CuZn(110) on NiSi(011) (MnP structure) by ML-r2SCAN+rVV10 (remark: this method failed a lab check) => work of separation 2.69 J/m²
Cu3Au(111) on Nb2O5(100) (B-type pentoxide structure) by ML-r2SCAN+rVV10 (remark: this method failed a lab check) => work of separation 0.79 J/m²
film of Na(110) on MgCO$_{3}$(10$\bar{1}$4) by ML-r2SCAN+rVV10 (remark: this method failed a lab check) => work of separation 0.32 J/m²
film of NiAl(110) on SrMoO$_{4}$(112) by ML-r2SCAN+rVV10 (remark: this method failed a lab check) => work of separation 0.71 J/m²
film of Tl(0001) on Mg-terminated KMgF$_{3}$(001) by ML-r2SCAN+rVV10 (remark: this method failed a lab check) => work of separation 0.34 J/m²
Co(0001) on O-ended PtCoO2(0001) (delafossite structure) by ML-r2SCAN+rVV10 (remark: this method failed a lab check) => work of separation 3.45 J/m²
Sr(001) on MoO2(−101) (tugarinovite structure) by ML-r2SCAN+rVV10 (remark: this method failed a lab check) => work of separation 2.05 J/m²
film of Al(111) on NbSi$_{2}$(11$\bar{2}$1) by ML-r2SCAN+rVV10 (remark: this method failed a lab check) => work of separation 2.53 J/m²
film of Pd(111) on CaO(110) by ML-r2SCAN+rVV10 (remark: this method failed a lab check) => work of separation 1.72 J/m²
film of AgMg(110) on MgWO$_{4}$($\bar{1}$11) by ML-r2SCAN+rVV10 (remark: this method failed a lab check) => work of separation 0.99 J/m²
film of Sc(0001) on YB$_{6}$(111) by ML-r2SCAN+rVV10 (remark: this method failed a lab check) => work of separation 3.13 J/m²
RuAl(110) on SrMoO4(001) (scheelite structure) by ML-r2SCAN+rVV10 (remark: this method failed a lab check) => work of separation 0.93 J/m²
Tl(0001) on Al2O3(100) (β-gallia structure) by ML-r2SCAN+rVV10 (remark: this method failed a lab check) => work of separation 0.38 J/m²
Au(001) on TaB(101) (CrB structure) by ML-r2SCAN+rVV10 (remark: this method failed a lab check) => work of separation 3.11 J/m²
CuAu(101) on MoB(112) (α-MoB structure) by ML-r2SCAN+rVV10 (remark: this method failed a lab check) => work of separation 2.99 J/m²
film of Pb(111) on CaWO$_{4}$(001) by ML-r2SCAN+rVV10 (remark: this method failed a lab check) => work of separation 0.30 J/m²
film of Pd(001) on tungsten carbide-structured TaN(10$\bar{1}$0) by ML-r2SCAN+rVV10 (remark: this method failed a lab check) => work of separation 2.65 J/m²
film of CuZn(110) on WB(110) by ML-r2SCAN+rVV10 (remark: this method failed a lab check) => work of separation 3.01 J/m²
film of In(101) on TeO$_{2}$(101) by ML-r2SCAN+rVV10 (remark: this method failed a lab check) => work of separation 0.56 J/m²
Re(0001) on YAlO3(100) (orthorhombic perovskite structure) by ML-r2SCAN+rVV10 (remark: this method failed a lab check) => work of separation 1.56 J/m²
film of CuZn(110) on Nb$_{2}$O$_{5}$(111) by ML-r2SCAN+rVV10 (remark: this method failed a lab check) => work of separation 0.74 J/m²
Ru(0001) on YOF(0001) (rhombohedral oxyfluoride structure) by ML-r2SCAN+rVV10 (remark: this method failed a lab check) => work of separation 0.60 J/m²
Al(111) on NiSi(011) (MnP structure) by ML-r2SCAN+rVV10 (remark: this method failed a lab check) => work of separation 2.27 J/m²
film of Cu(001) on CaO(110) by ML-r2SCAN+rVV10 (remark: this method failed a lab check) => work of separation 1.53 J/m²
film of Ca(001) on NaCl(110) by ML-r2SCAN+rVV10 (remark: this method failed a lab check) => work of separation 0.44 J/m²
film of Ag(111) on MgTiO$_{3}$(10$\bar{1}$4) by ML-r2SCAN+rVV10 (remark: this method failed a lab check) => work of separation 0.69 J/m²
film of Al$_{3}$Sc(111) on zinc blende-structured BN(110) by ML-r2SCAN+rVV10 (remark: this method failed a lab check) => work of separation 1.32 J/m²
film of Ti(0001) on C49-structured TiSi$_{2}$(111) by ML-r2SCAN+rVV10 (remark: this method failed a lab check) => work of separation 4.20 J/m²
film of Pb(111) on C-terminated W$_{2}$C(110) by ML-r2SCAN+rVV10 (remark: this method failed a lab check) => work of separation 1.38 J/m²
Ag(111) on Si-ended La2SiO5(010) (X1 oxyorthosilicate structure) by ML-r2SCAN+rVV10 (remark: this method failed a lab check) => work of separation 0.64 J/m²
film of Ag(111) on Si-terminated W$_{5}$Si$_{3}$(110) by ML-r2SCAN+rVV10 (remark: this method failed a lab check) => work of separation 2.04 J/m²
Os(0001) on VSi-ended V3Si(001) (A15 structure) by ML-r2SCAN+rVV10 (remark: this method failed a lab check) => work of separation 5.30 J/m²